Estimated by a model fitted to DFT

Formula & Method & W$_{sep}$ [J m-2] \\
\hline
strontium stannate (010)/gallium arsenide (110) & ML-estimated r²SCAN+rVV10 & 1.31 \\
bismuth telluride (0001)/tungsten disulfide (0001) & ML-estimated r²SCAN+rVV10 & 0.27 \\